# Predictions of a model fitted to DFT for possibly hypothetical materials (not first-principles results)

compound & space group & case & theory & ΔE_f [eV] \\
\hline
Pt6BBi2 & C2/m, #12 & neutral V_Bi, Bi-rich conditions & ML-r2SCAN & 1.01 \\
CaRh2Hf2 & I4/mmm, #139 & neutral V_Ca, Ca-rich conditions & ML-r2SCAN & 2.70 \\
CaHfN2 & R-3m, #166 & neutral V_N, N-rich conditions & ML-r2SCAN & 3.49 \\
Cu2BeSiS4 & I-42m & neutral Be vacancy, Be-rich & ML-r2SCAN & 2.18 \\
Ca15SeS14 & Immm, #71 & neutral V_S, S-rich conditions & ML-r2SCAN & 5.35 \\
GdSc2GaPd3 & P-3m1, #164 & neutral V_Sc, Sc-rich conditions & ML-r2SCAN & 2.29 \\
TaO & P-62m, #189 & neutral V_O, O-rich conditions & ML-r2SCAN & 4.83 \\
K2In2TeS3 & C2 & neutral S vacancy, S-rich & ML-r2SCAN+rVV10 & 2.21 \\
CaCuP2O7 & P2_1/c, #14 & neutral V_P, P-rich conditions & ML-r2SCAN & 11.57 \\
LaAgC & P6_3mc, #186 & neutral V_Ag, Ag-rich conditions & ML-r2SCAN & 0.35 \\
CaCu4Ag & Cmmm, #65 & neutral V_Cu, Cu-rich conditions & ML-r2SCAN & 0.80 \\
Sc3LaTi3 & Pnma, #62 & neutral V_Sc, Sc-rich conditions & ML-r2SCAN & 1.84 \\
Cu3ReSiNi3 & R3m, #160 & neutral V_Ni, Ni-rich conditions & ML-r2SCAN & 1.07 \\
CaMg6Ga6 & P4_2/mnm, #136 & neutral V_Ga, Ga-rich conditions & ML-r2SCAN & 0.52 \\
LaOF & P4/nmm, #129 & neutral V_La, La-rich conditions & ML-r2SCAN & 13.24 \\
Cs8PdF6 & Cm & neutral F vacancy, F-rich & ML-r2SCAN+rVV10 & 5.95 \\
Mg3CuBi2Sb6 & R-3m, #166 & neutral V_Bi, Bi-rich conditions & ML-r2SCAN+rVV10 & 1.04 \\
Cu2CoGeSe4 & Pmn2_1, #31 & neutral V_Se, Se-rich conditions & ML-r2SCAN+rVV10 & 2.30 \\
SrY7Zn2Rh10 & R3m & neutral Rh vacancy, Rh-rich & ML-r2SCAN & 1.19 \\
BaRhCd & Pnma & neutral Cd vacancy, Cd-rich & ML-r2SCAN & 1.37 \\
Na7O2I3 & I4/mmm & neutral Na vacancy, Na-rich & ML-r2SCAN & 2.17 \\
Ag3Mg & Cmce & neutral Mg vacancy, Mg-rich & ML-r2SCAN & 1.51 \\
La2Ru & C2/m, #12 & neutral V_Ru, Ru-rich conditions & ML-r2SCAN & 0.85 \\
Y8Ge3B2Pt5 & I4mm & neutral Ge vacancy, Ge-rich & ML-r2SCAN & 2.69 \\